Task: estimate the ML-r2SCAN meta-GGA result for a film of CoSn₂ on Ga₂AsSb(001).
Answer: interfacial energy σ 0.58 J/m^2

Q: What does ML-r2SCAN meta-GGA give for a film of PdSb₂ on GaN(101̄0)?
A: The interfacial energy σ is 1.80 J/m^2.

Task: estimate the ML-r2SCAN meta-GGA result for a film of Pt₃Ga on GaSb(110).
Answer: interfacial energy σ 0.07 J/m^2

Task: estimate the ML-r2SCAN meta-GGA result for a film of V₃Si on InAs(001).
Answer: interfacial energy σ 0.80 J/m^2

Task: estimate the ML-r2SCAN meta-GGA result for a film of Er₃Si₅ on β-Ga₂O₃(010).
Answer: interfacial energy σ -1.91 J/m^2

Q: What does ML-r2SCAN meta-GGA give for a film of Ni₃B on GaP(001)?
A: The interfacial energy σ is 0.83 J/m^2.

Task: estimate the ML-r2SCAN meta-GGA result for a film of TaC on 6H-SiC(0001̄).
Answer: interfacial energy σ 1.69 J/m^2

Q: What does ML-r2SCAN meta-GGA give for a film of YAu on Si(110)?
A: The interfacial energy σ is 0.38 J/m^2.

Q: What does ML-r2SCAN meta-GGA give for a film of YCu₅ on Ga₂AsP(110)?
A: The interfacial energy σ is 0.27 J/m^2.

Q: What does ML-r2SCAN meta-GGA give for a film of Co₂Si on ZnS(110)?
A: The interfacial energy σ is 1.75 J/m^2.

Q: What does ML-r2SCAN meta-GGA give for a film of VRh on O-terminated diamond(111)?
A: The interfacial energy σ is -4.78 J/m^2.

Task: estimate the ML-r2SCAN meta-GGA result for a film of ScGa₂ on InP(001).
Answer: interfacial energy σ 0.09 J/m^2